Properties predicted by machine learning for possibly hypothetical materials (not first-principles results).

C4H4BrN2O3Cs (#14)
functional: ML-r2SCAN+rVV10
effective mass (holes): 12.9 m0

Ca4Al3In4BTe16 (#2)
functional: ML-r2SCAN+rVV10
effective mass (holes): 1.30 m0

Cs2AcBiS4 (P2/m)
functional: ML-r2SCAN+rVV10
effective mass (holes): 1.16 m0

SnN2 (P21/c)
functional: ML-r2SCAN+rVV10
effective mass (holes): 0.53 m0

ordered Hg0.5Cd0.5BeSe2 (#82)
functional: ML-r2SCAN+rVV10
effective mass (holes): 0.71 m0

Li4Y3CeS8 (#166)
functional: ML-r2SCAN
effective mass (holes): 26.3 m0

Li3Ba3AsP2 (#189)
functional: ML-r2SCAN+rVV10
effective mass (holes): 0.47 m0

LiBiNiF6 (#163)
functional: ML-r2SCAN+U
effective mass (holes): 1.94 m0

AgZn2AlTe4 (I-4)
functional: ML-r2SCAN
effective mass (holes): 0.56 m0

Pb2CaI6 (#162)
functional: ML-r2SCAN+U+rVV10
effective mass (holes): 1.21 m0

Tl3Bi2Cl9 (#150)
functional: ML-r2SCAN+rVV10
effective mass (holes): 1.28 m0

KAgGeF6 (#12)
functional: ML-r2SCAN
effective mass (holes): 14.7 m0

Hg2MoO3(SeO3) (Pbcm)
functional: ML-r2SCAN
effective mass (holes): 2.03 m0

BaMgZn2F8 (P-1)
functional: ML-r2SCAN
effective mass (holes): 7.1 m0

Ag2TiSnO5 (P4/nmm)
functional: ML-r2SCAN
effective mass (holes): 2.17 m0

Ba2LaCu2GaO7 (#46)
functional: ML-r2SCAN
effective mass (holes): 0.61 m0

Mg4Be3Sb2O12 (C2/c)
functional: ML-r2SCAN
effective mass (holes): 4.1 m0

ordered CsYCuBr1.5Cl4.5 (#1)
functional: ML-r2SCAN+rVV10
effective mass (holes): 6.9 m0

K2PtBr4 (potassium tetrabromoplatinate(II)) (#123)
functional: ML-r2SCAN+rVV10
effective mass (holes): 4.1 m0

C10H8Br4N2Pd (#7)
functional: ML-r2SCAN+rVV10
effective mass (holes): 5.2 m0

Pr3Ge2S8I (#15)
functional: ML-r2SCAN
effective mass (holes): 1.50 m0

K2(NO3)(N3) (#26)
functional: ML-r2SCAN
effective mass (holes): 10.4 m0

BaPbP2O6 (C2/m)
functional: ML-r2SCAN
effective mass (holes): 2.23 m0

FrNpH2Br8 (#2)
functional: ML-r2SCAN+rVV10
effective mass (holes): 8.9 m0

Na2U2W2O13 (#13)
functional: ML-r2SCAN
effective mass (holes): 4.7 m0

C4H10Au (P21/c)
functional: ML-r2SCAN+rVV10
effective mass (holes): 1.98 m0

AgPS2 (#9)
functional: ML-r2SCAN
effective mass (holes): 1.12 m0

C11H19Cl4N3O2Sn (#2)
functional: ML-r2SCAN+rVV10
effective mass (holes): 9.1 m0

TiICl (#31)
functional: ML-r2SCAN+U+rVV10
effective mass (holes): 9.7 m0

Mo2OBr2 (#12)
functional: ML-r2SCAN
effective mass (holes): 4.0 m0

BaCo(AsO4)2 (#148)
functional: ML-r2SCAN+U
effective mass (holes): 5.4 m0

C6H5N2O6Cs (P21/c)
functional: ML-r2SCAN+rVV10
effective mass (holes): 13.3 m0